Machine-learned estimates follow: all values approximate what the named method would give, and none is a calculation or measurement. Some random noise has been added.

The value we adopt for the ML-estimated HSE06 complex binding energy for neutral defects (isolated defects minus complex) of a Nb–Co defect pair (Nbᵢ–Coᵢ) in Ge is about 1.6 eV.
Going by ML-estimated HSE06, the overall cluster binding energy (all species neutral, positive when more stable than the fully separated parts) for the dopant-decorated vacancy N2V in silicon (Si) should be 4.79 eV.
Note that the ML-estimated HSE06 incremental interstitial binding energy for the Ta_i defect added to a single C4V defect in germanium (Ge) (remark: all defects neutral) is 5.7 eV.
We report the ML-estimated HSE06 interstitial-to-cluster binding energy for diamond-cubic Ge containing the Ta interstitial attached to the dopant-decorated vacancy SnV (remark: all defects neutral) as 2.3 eV.
The binding energy of the complex (positive = bound) for neutral pair from neutral constituents for a vacancy–nitrogen defect pair (V_{Ti}–N_{i}) in anatase TiO2, according to ML-estimated HSE06, is about 3.6 eV.
ML-estimated HSE06 predicts the complex binding energy (positive means attraction) for neutral pair from neutral constituents for Na on Si's site next to interstitial Pd in zinc-blende SiGe (F-43m, an ordered alloy) to be 2.3 eV.
The short answer is that the ML-estimated r2SCAN+rVV10 relaxed film-substrate work of separation for an interface holding 7.1 atoms/nm² of O between Al(111) and N-ended antiperovskite-structured Ti3AlN(001) (remark: this method has passed no lab check, and failed one on pairs that react) is 1.1 J m⁻².
For Br incorporated on the P sublattice next to C incorporated on the P sublattice in 3C-gallium monophosphide, the pairing energy (isolated defects minus complex) for neutral pair from neutral constituents at the ML-estimated HSE06 level of theory is 2.18 eV.
[ML-estimated HSE06] The binding energy for neutral pair from neutral constituents (isolated defects minus complex) for magnesium replacing germanium complexed with a scandium interstitial defect (Mg_Ge–Sc_i) in zinc-blende SiGe (F-43m, No. 216, an ordered alloy) is 3.1 eV.
In the case of a pair made of an interstitial vanadium atom and a B dopant on an Al site in rhombohedral AlLaO₃ (No. 167), the pairing energy for neutral defects (> 0 is attractive) from ML-estimated HSE06 is about 3.57 eV.
With ML-estimated HSE06, the pair dissociation energy (energy needed to split the neutral pair into isolated neutral defects) for ML MoSe2 with an added Ru atom on top of the layer sitting right next to substitutional vanadium on the Mo site is 1.6 eV.
Within ML-estimated HSE06, the complex binding energy for neutral pair from neutral constituents (positive means attraction) for the Mo–As complex (Mo_i–As_Se) in ZnSe comes to 2.7 eV.
For a defect pair of a H substitutional on S and a Mg substitutional on W in 2H-WS2 (P63/mmc), the binding energy (positive if they attract) (between neutral defects) at the ML-estimated HSE06 level of theory is 1.4 eV.
